# Approximate values from a learned model for materials that may not exist

When amorphous Ta77Nb13Te10 oxide is calculated with ML-r2SCAN+rVV10 (remark: a learned potential made the glass), the material density is 6.85 g/cm3.
We ran ML-DFT-r2SCAN on RbBaPS4 (Pnma) and found that its isotopically pure average lattice thermal conductivity at 300 K (r2SCAN, BTE) is 0.49 W m-1 K-1.
We ran ML-r2SCAN+rVV10 with HSE06 band edges on WSSe monolayer (Se side down) on a Fe (100) electrode (remark: this method failed a lab check) and found that its Schottky barrier height for electrons is 0.63 eV.
We ran ML-r2SCAN+rVV10 on a (010)-oriented PrYbS3 surface (No. 63) and found that its surface energy γ is 0.88 J m-2.